Surrogate-model predictions

Task: estimate the surrogate r2SCAN result for Ti_i carrying total charge +4 in YOF (rhombohedral).
Answer: migration barrier 1.96 eV

Task: estimate the estimated r2SCAN result for Zr(i) [+2] in Y3Al5O12 (Ia-3d) (garnet).
Answer: long-range migration barrier 1.3 eV

Task: estimate the ML-estimated HSE06 result for migration of interstitial manganese in Al2O3 (C2/m) (θ-phase, charge +4).
Answer: migration barrier 1.66 eV

Task: estimate the surrogate r2SCAN result for H in interstitial configuration in charge state -1 in rhombohedral LaAlO3.
Answer: migration barrier 1 eV

Q: What does ML-r2SCAN give for Sr(i) with charge +2 in SiC (P63mc) (4H)?
A: The rate-limiting migration barrier is 2.37 eV.

Task: estimate the estimated r2SCAN result for Bi on interstitial sites, q = +3 in CaF2 (Fm-3m) (fluorite-type).
Answer: diffusion barrier 2.03 eV

Task: estimate the ML-r2SCAN result for Pd_i in the +2 charge state in β-Ga2O3.
Answer: long-range migration barrier 0.79 eV

Task: estimate the ML-r2SCAN result for vacancy-mediated Co_Si (V_Si partner) in the +1 charge state in Si (Fd-3m) (diamond-cubic).
Answer: migration barrier 1.23 eV